Machine-learning estimates, not calculations

{"compound": "diamond", "system": "B on C's site next to a vacancy of C", "method": "estimated HSE06", "binding energy (positive if they attract) (Fermi level at the conduction band's bottom) [eV]": 1.3}
{"compound": "rutile GeO2", "system": "W_Ge substitution next to interstitial Be", "method": "estimated HSE06", "association energy for W_Ge(0) + Be_i(+2) → W_Ge–Be_i(+2) [eV]": 0.42}
{"compound": "theta-Al2O3", "system": "V_O vacancy next to a C_i interstitial", "method": "ML-predicted HSE06", "remark": "shallow levels aren't counted", "energy of the +1/0 transition above the valence band top [eV]": 3.33}
{"compound": "baddeleyite (ZrO2)", "system": "Fe atom occupying a Zr site next to a F atom at an interstitial site", "method": "ML-HSE06", "fixed-charge binding energy (q = +2) [eV]": 0.05}
{"compound": "SnO2", "space_group": "P42/mnm", "system": "interstitial Sb diffusion, rutile, charge +1", "method": "estimated r2SCAN", "migration barrier [eV]": 0.84}
{"compound": "polar orthorhombic HfO2", "system": "nearest-neighbor pair of a Cr atom at an interstitial site and a missing Hf atom", "method": "surrogate HSE06", "remark": "shallow levels aren't counted", "thermodynamic charge transition level (-1/-2) from the valence band [eV]": 3.25}
{"compound": "3C-SiC", "system": "In on the Si site next to N substituting for C", "method": "estimated HSE06", "neutral complex dissociation energy [eV]": 3.07}
{"compound": "silicon", "system": "Co atom at an interstitial site with charge -1", "method": "surrogate r2SCAN", "hopping barrier for long-range diffusion [eV]": 0.32}